# Learned estimates of DFT results for materials that may not exist (not simulated directly)

According to ML-DFT (r2SCAN), Sr₂PbTeO₆ in C2/m, no. 12 has a hole mass of 0.98 m_e.
At the ML-r2SCAN+rVV10 level, NaIn(NH₂)₄ in P4/n, no. 85 (remark: without LO-TO splitting) shows a top optical phonon of 3636 cm-1.
At the ML-DFT (r2SCAN) level, amorphous Ta65Bi31Si4 oxide (remark: a learned potential made the glass) shows a static dielectric constant of 21.7.
According to ML-r2SCAN+rVV10, C₁₇H₁₅ClCuN₂O₂ in P-1, no. 2 has a predicted band gap of 1.52 eV.